Machine-learning estimates, not calculations

{"compound": "α-quartz SiO2", "system": "interstitial Na next to interstitial O", "method": "surrogate HSE06", "pair binding energy (Na_i(+1) + O_i(-2) → Na_i–O_i(-1)) [eV]": 2.9}
{"compound": "sphalerite-type CdTe", "system": "carbon in place of one cadmium atom next to interstitial fluorine", "method": "surrogate HSE06", "fixed-charge binding energy (q = -1) [eV]": 0.37}
{"compound": "monoclinic HfO2", "space_group": "P21/c", "system": "nearest-neighbor pair of titanium substituting for hafnium and sodium replacing a hafnium atom", "method": "ML-estimated HSE06", "binding energy for Na_Hf(0) + Ti_Hf(0) → Na_Hf–Ti_Hf(0) [eV]": 0.48}
{"compound": "zinc-blende AlAs", "system": "nearest-neighbor pair of interstitial Cu and Re substituting for Al", "method": "ML-estimated HSE06", "binding energy (positive if they attract) (Re_Al(-1) + Cu_i(+1) → Re_Al–Cu_i(0)) [eV]": 0.79}